We used a machine-learned model to estimate what the named method would give for every value below; these are not calculations or measurements. Some random noise has been added.

What does surrogate DFT (r2SCAN) give for the segregation energy per atom (most stable interface position minus a position inside the semiconductor) of a single nitrogen atom replacing Si at the interface between BaGe6 and Si(110) (remark: an idealized interface)? about -2.3 eV.
With the surrogate hybrid DFT (HSE06) functional, the binding energy of the complex (energy released on pairing) for neutral defects for the complex formed by the titanium vacancy and zinc in an interstitial position in anatase TiO2 (I41/amd) works out to 6.2 eV.
What does surrogate r2SCAN+rVV10 give for the work of separation (relaxed separated slabs minus the joined interface, per unit area, with the impurity on its preferred side) of a layer of NiAl(110) on a substrate of Ti-terminated TiB2(0001) (aluminium diboride type) with fluorine at 0.69 monolayer coverage sandwiched between them (remark: this method has passed no lab check, and failed one on pairs that react)? 0.3 J/m².
Surrogate hybrid DFT (HSE06) puts the pairing energy for neutral pair from neutral constituents (positive if bound) for substitutional Pt neighboring an Au interstitial defect in cubic diamond (carbon) at 0.36 eV.
The surrogate DFT (r2SCAN) number for the work of adhesion (energy per area to part the interface into relaxed surfaces, leaving the impurity where the energy is lower) of Ti(0001)/WC-terminated W2C(110) (ζ-Fe2N type) with 7.5e14 atoms/cm² of carbon between film and substrate (remark: not checked against measurements) is 6.5 J/m².
The pair stabilization energy (energy saved by combining two neutral defects into a neutral complex) obtained with surrogate hybrid DFT (HSE06) for nitrogen occupying one S site and one boron atom adsorbed on the sheet on neighbouring sites in 1L-WS2 is 3.0 eV.
The binding energy Eb (positive means attraction) for neutral defects that surrogate hybrid DFT (HSE06) assigns to Cd on Si's site next to interstitial F in zinc-blende SiGe (F-43m, an ordered alloy) is 0.7 eV.
The surrogate hybrid DFT (HSE06) binding energy (positive if they attract) (between neutral defects) for the nickel-antimony pair (Ni<sub>Si</sub>–Sb<sub>Ge</sub>) in zinc-blende Si<sub>0.5</sub>Ge<sub>0.5</sub> (ordered arrangement of the alloy atoms) is 1.52 eV.
Within surrogate hybrid DFT (HSE06), the binding energy (neutral defects, isolated defects minus complex) for a defect pair of Ni incorporated on the Si sublattice and Te incorporated on the O sublattice in sinoite (disilicon dinitride oxide) comes to about 2.06 eV.
The binding energy of the complex (neutral defects, energy released on pairing) obtained with surrogate hybrid DFT (HSE06) for the Hf–W complex (Hfᵢ–Wᵢ) in molybdenite (molybdenum disulfide) (#194) is 0.8 eV.
With exchange and correlation described by surrogate r2SCAN+rVV10, the relaxed separation work for the Sb(0001)/LaPO4(010) (monazite type) interface after the addition of fluorine at a coverage of 3/4 ML (remark: this method failed a lab check: a work of adhesion's change between two substrates) is 0.4 J/m².
Density functional theory with surrogate hybrid DFT (HSE06) puts the trap binding energy (last interstitial only, all species neutral, positive if trapped) for the F_i defect added to a complex of one vacancy and two Ge on adjoining lattice sites in diamond cubic silicon (Fd3̄m, cubic) at about 2.83 eV.
As for the Sr(001)-on-Ti-terminated TiB2(0001) (aluminium diboride type) interface carrying an amount of nitrogen equivalent to 1 ML (remark: this method has passed no lab check, and failed one on pairs that react), the interfacial work of separation with surrogate r2SCAN+rVV10 comes out at 1.8 J/m².
As for substitutional bromine paired with substitutional antimony in diamond-cubic germanium (Fd-3m, No. 227), the complex binding energy (positive = bound) for neutral defects with surrogate hybrid DFT (HSE06) comes out at 1.56 eV.
For the Cr(110)/C-terminated WC(0001) (tungsten carbide type) junction incorporating 0.58 ML of nitrogen (remark: this method has passed no lab check, and failed one on pairs that react), the surrogate r2SCAN+rVV10 relaxed interfacial work of separation is 3.92 J/m².
For Co(0001) deposited over a sheet density of 4.0e14 nitrogen atoms per cm² on Al-terminated V2AlC(0001) (211 MAX type) (remark: this method has passed no lab check, and failed one on pairs that react), surrogate r2SCAN+rVV10 gives the separation energy per unit area (after relaxation, impurity kept on the side that minimizes the energy) as 3.2 J/m².
The surrogate DFT (r2SCAN) functional places the relaxed interfacial work of separation for TiC(001) (rock salt type) covered first with carbon at a coverage of 2/3 ML and then with Sr(001) (remark: not checked against measurements) at about 1.8 J/m².
Estimated binding energy (positive if they attract) (between neutral defects) for Pt replacing Ge paired with a Nb interstitial (Pt(Ge)–Nb(i)) in zinc-blende SiGe (atomically ordered alloy) (surrogate hybrid DFT (HSE06)): 2.6 eV.
